Formula	Symmetry	Case	Functional	Result
BaMg2Au4	I4/mmm	-	ML-r²SCAN	interband ε2 (0.75 eV) 26.5
LaCa2Tl3O6	No. 70	-	ML-r²SCAN shifted to the HSE06 gap	Abbe number 8.8
La3BSn4O14	No. 166	-	ML-r²SCAN	distance to the next conduction band 1.56 eV
MgK4Br6	No. 167	-	ML-r²SCAN+rVV10 shifted to the HSE06 gap	Abbe number 37.3
AgMn8V3	No. 156	-	ML-r²SCAN	spin polarisation of current 6 %
Au5Pt	No. 12	-	ML-r²SCAN	transverse sound speed 1.153 km/s
scandium(III) fluoride	No. 62	absolute temperature 300 K	ML-r²SCAN	heat capacity weighted anharmonic linewidth percent of frequency 3.68
AgNiSc3	No. 69	-	ML-r²SCAN	interband ε2 (3 eV) 11.4